Surrogate-model predictions

SrHg (111) (Pm-3m)/FeNi3 (111) (Pm-3m) was studied in ML-estimated r2SCAN+rVV10, where its work of separation equals 2.19 J/m².

barium oxide (100) (Fm-3m)/lithium hydroxide (001) (P4/nmm) was studied in ML-estimated r2SCAN+rVV10, where its work of separation equals 0.68 J/m².